Surrogate-model predictions

ML-predicted HSE06 gives the 1NN complex of Zn at a site normally held by Si with As substituting for C in 4H-SiC (remark: shallow levels aren't counted) a +1/0 charge-state transition energy above the VBM of 0.19 eV.
ML-predicted HSE06 predicts that Si on O's site next to interstitial O in monoclinic HfO2 (P21/c) (remark: shallow levels aren't counted) has a E(+4/+2) − E_VBM of 2.42 eV.